Machine-learning estimates, not calculations

With ML-DFT-r2SCAN, we obtain for N hopping between interstitial positions in monoclinic HfO2 (3+ charge state) a migration barrier of 1.87 eV.
With ML-estimated DFT-r2SCAN, we obtain for diffusion of C-site Sn via C vacancies in 3C-CSi (1- charge state) a migration barrier of 4.85 eV.
Calculations on Pt hopping between interstitial positions in β-N4Si3 (2+ charge state) with ML-DFT-r2SCAN yield a migration barrier of 0.61 eV.
Calculations on diffusion of Mg-site C via Mg vacancies in MgO (neutral charge state) with surrogate DFT-r2SCAN yield a migration barrier of 2.65 eV.
With ML-DFT-r2SCAN, we obtain for Co hopping between interstitial positions in ordered zinc-blende GeSi (3+ charge state) a migration barrier of 1.01 eV.
With surrogate DFT-r2SCAN, we obtain for W hopping between interstitial positions in rutile O2Sn (2+ charge state) a migration barrier of 1.42 eV.
With ML-predicted DFT-r2SCAN, we obtain for Nb migration by the vacancy mechanism in TiSi2 (Fddd) (C54, on Si's site, paired with a vacancy of Si) a migration barrier of 1.49 eV.
Calculations on diffusion of Ru-site Sr via Ru vacancies in Ru with ML-estimated DFT-r2SCAN yield a migration barrier of 2.73 eV.